Source of all values: a machine-learned model estimating the named method's output, not calculations or measurements. Some random noise has been added.

The table lists the ML-estimated r2SCAN+rVV10 work of separation (relaxed, with the impurity staying on whichever surface gives the lower energy) for a film of iridium(001) on rutile-structured titanium dioxide (100) with 11.1 atoms of Cl per square nanometre at the interface (remark: this method failed a lab check: a work of adhesion's change between two substrates) as about 0.4 J m⁻².
ML-estimated r2SCAN meta-GGA predicts the relaxed adhesion energy (work per area to split the interface, minimized over which surface keeps the impurity) for bismuth(0001) deposited over Cr at 12.2 atoms per nm² on V-terminated vanadium aluminum carbide (0001) (remark: not checked against measurements) to be 2.4 J m⁻².
Checked the ML-estimated r2SCAN+rVV10 relaxed separation work for the platinum(111)/aluminum fluoride (01-12) junction incorporating 11.1 C atoms per square nanometre (remark: this method failed a lab check: a work of adhesion's change between two substrates) and got 0.4 J m⁻².
The ML-estimated r2SCAN meta-GGA prediction for the relaxed work of separation (impurity left on the energetically preferred surface) of titanium nitride (001) on rutile-structured titanium dioxide (100) with 0.40 ML of F between them (remark: not checked against measurements) is 0.36 J m⁻².
Going by ML-estimated r2SCAN meta-GGA, the work of adhesion (energy per area to part the interface into relaxed surfaces, leaving the impurity where the energy is lower) for copper(111) bonded to tetragonal zirconia-structured zirconia(101) with 13.2 atoms/nm² of O in between (remark: not checked against measurements) should be about 0.1 J m⁻².
According to ML-estimated r2SCAN meta-GGA, the relaxed work of adhesion for titanium nitride (001) in contact with Al-terminated Ti2AlC(0001) across an interface containing 7.2 atoms of H per square nanometre (remark: not checked against measurements) equals about 0.7 J m⁻².
Result for the titanium(0001)/niobium monoxide (110) interface with F at 1.05 monolayer coverage (remark: not checked against measurements), ML-estimated r2SCAN meta-GGA level, interfacial work of separation (both surfaces relaxed, impurity retained by the one that binds it more strongly): 0.70 J m⁻².
Within the ML-estimated r2SCAN+rVV10 approximation, the work of separation (relaxed separated slabs minus the joined interface, per unit area, with the impurity on its preferred side) for a layer of osmium(0001) on a substrate of niobium pentoxide (111) with 6.0e14 H atoms per square centimetre sandwiched between them (remark: this method failed a lab check: a work of adhesion's change between two substrates) takes the value about 1.35 J m⁻².
For indium(101) deposited over Ti at an areal density of 2.7 nm^-2 on B-terminated tantalum diboride (0001) (remark: not checked against measurements), the ML-estimated r2SCAN meta-GGA relaxed work of separation (cost per unit area of detaching the film, with the impurity on the more favourable face) is about 1.1 J m⁻².
With exchange and correlation described by ML-estimated r2SCAN+rVV10, the separation energy per unit area (after relaxation, impurity kept on the side that minimizes the energy) for lithium(110) in contact with Nb-terminated niobium diboride (0001) across an interface containing 3.6e14 atoms/cm² of O (remark: this method has passed no lab check, and failed one on pairs that react) is 2.4 J m⁻².
With the ML-estimated r2SCAN meta-GGA functional, the relaxed separation work for AgMg(110)/ditungsten boride (101) with a sheet density of 6.6e14 N atoms per cm² between film and substrate (remark: not checked against measurements) works out to 1.9 J m⁻².
The entry for an interface holding 1/2 ML of Cl between gold(111) and palladium monosilicide (111) (remark: not checked against measurements) records the ML-estimated r2SCAN meta-GGA relaxed film-substrate work of separation as 0.0 J m⁻².
The relaxed separation energy per unit area that ML-estimated r2SCAN+rVV10 assigns to gallium(010)/nickel disilicide (110) with Cr at a coverage of 1 ML between film and substrate (remark: this method has passed no lab check, and failed one on pairs that react) is about 3.0 J m⁻².
Modelling the chromium(110)-on-tantalum pentoxide (111) interface carrying H at a dose of 1.3e15 cm^-2 (remark: not checked against measurements) with ML-estimated r2SCAN meta-GGA, one finds that the work of separation after relaxation is 0.43 J m⁻².
At the ML-estimated r2SCAN meta-GGA level, the relaxed work of separation (impurity left on the energetically preferred surface) for a film of aluminum(111) on aluminum nitride (10-10) with B at 0.22 monolayer coverage at the interface (remark: not checked against measurements) is 1.94 J m⁻².
For the relaxed film-substrate work of separation for vanadium carbide (110) coated with tin(100), with 7.6e14 atoms/cm² of H at the boundary (remark: not checked against measurements), the ML-estimated r2SCAN meta-GGA value is 0.67 J m⁻².
The ML-estimated r2SCAN meta-GGA number for the relaxed separation energy per unit area of indium(101) bonded to ceria(111) with F at a coverage of 0.89 ML in between (remark: not checked against measurements) is 1.13 J m⁻².
We report the ML-estimated r2SCAN+rVV10 work of separation (relaxed separated slabs minus the joined interface, per unit area, with the impurity on its preferred side) for silver(001) on ruthenium diboride (110) with 0.81 ML of Cl where the two meet (remark: this method has passed no lab check, and failed one on pairs that react) as 1.13 J m⁻².
